Rough figures, taken from calculations and perturbed at random

approximate HSE06 run on 4H-SiC, O occupying one C site with a single N atom replacing C as its nearest neighbour finished: binding energy associated with N_C(+1) + O_C(+2) → N_C–O_C(+3) = -1.13 eV
approximate HSE06 run on monoclinic HfO2, one Ca atom in place of a host Hf atom in the first coordination shell of Ta occupying one Hf site (remark: the host may rearrange around Ca_Hf–Ta_Hf(+1); the host may rearrange around Ca_Hf(0)) finished: binding energy at E_F = the host's own trapped hole's level = 0 eV